Y3Al4Sn2Sb3O19 (P21/c) / ML-r2SCAN meta-GGA / electronic permittivity 3.91
K₆Li₄Ba₅Mg₅H₃₀ (R3m, rhombohedral) / ML-r2SCAN meta-GGA / electronic permittivity by r2SCAN 3.56
niobium dioxyfluoride (NbO₂F) (P4mm, tetragonal) / ML-r2SCAN meta-GGA / electronic permittivity by r2SCAN 3.65
CaNb₂O₄ (I2₁3, cubic) / ML-PBEsol+U / electronic permittivity 9.0
thorium(IV) sulfide (ThS₂) (Fmm2, orthorhombic) / ML-HSE06 hybrid DFT / electronic permittivity 7.52
Ba₂GeSe₂S₂ (P2₁/m, monoclinic) / ML-r2SCAN meta-GGA / electronic permittivity by r2SCAN 5.01
In3GaP4 (P-43m) / ML-r²SCANh / electronic permittivity 9.0
Pb₇In₁₆HfO₄₀ (Fmm2, orthorhombic) / ML-r2SCAN meta-GGA / electronic permittivity 5.12
Er₂HfS₅ (C2/m, monoclinic) / ML-r²SCAN and r²SCAN+rVV10 / electronic permittivity 6.17
Zn₃Fe₂O₆ (I4/mmm, tetragonal) / ML-HSE06 hybrid DFT / electronic permittivity 4.60
HfTi₂SnO₇ (Cm, monoclinic) / ML-HSE06 hybrid DFT / electronic permittivity 5.12
MgBr2 (Ama2) / ML-r²SCAN and r²SCAN+rVV10 / electronic permittivity 3.16
barium cobaltite (BaCoO₃) (P6₃/mmc, hexagonal) / ML-r²SCAN+U / electronic permittivity 5.73
Sc₂Ti₄O₉ (Cc, monoclinic) / ML-HSE06 hybrid DFT / electronic permittivity 5.01
C₁₄H₁₁GdN₂O₁₁ (P1̄, triclinic) / ML-r²SCAN and HSE06 / electronic permittivity 2.87
Mn₆CrO₇ (P6₃/mcm, hexagonal) / ML-HSE06 hybrid DFT / electronic permittivity 4.85
Nb₃Fe₃SiMo₂S₁₂O₄ (P2/c, monoclinic) / ML-r²SCAN+U and HSE06 / electronic permittivity 8.4
Cd₃SeS₂ (Fdd2, orthorhombic) / ML-r²SCAN and r²SCAN+rVV10 / electronic permittivity 5.84
Pb₈ScIn₁₅O₄₀ (Cm, monoclinic) / ML-r2SCAN meta-GGA / electronic permittivity by r2SCAN 5.10
C₁₈H₂₆N₄O₁₂Zn (P1̄, triclinic) / ML-r2SCAN meta-GGA / electronic permittivity 2.83
Al₃In₃As₂P₄ (Cm, monoclinic) / ML-r2SCAN meta-GGA / electronic permittivity by r2SCAN 8.8
C₁₆H₉ClO₄ (P1̄, triclinic) / ML-r2SCAN meta-GGA / electronic permittivity by r2SCAN 3.25
anticotunnite lithium sulphide / ML-HSE06 hybrid DFT / electronic permittivity 3.95
MgZn₃Ga₄Fe₄O₁₆ (R3̄m, rhombohedral) / ML-r2SCAN meta-GGA / electronic permittivity 4.59
TeAg₃S₃ (P2₁2₁2₁, orthorhombic) / ML-r2SCAN meta-GGA / electronic permittivity by r2SCAN 9.6
Sc₂AlF₉ (R3, rhombohedral) / ML-HSE06 hybrid DFT / electronic permittivity 1.92
EuSc₄O₇ (Pmn2₁, orthorhombic) / ML-HSE06 hybrid DFT / electronic permittivity 4.45
potassium pentavanadate (K₃V₅O₁₄) (P31m, trigonal) / ML-r²SCANh / electronic permittivity 3.82
CsLaSiO₄ (P2₁/m, monoclinic) / ML-r2SCAN meta-GGA / electronic permittivity 3.04
C₆H₄N₂Se (P2₁/c, monoclinic) / ML-r2SCAN meta-GGA / electronic permittivity 3.46
Rb₂PtO₂ (Immm, orthorhombic) / ML-r²SCAN and r²SCAN+rVV10 / electronic permittivity 4.14
BiCuTiO₄ (P4mm, tetragonal) / ML-HSE06 hybrid DFT / electronic permittivity 5.58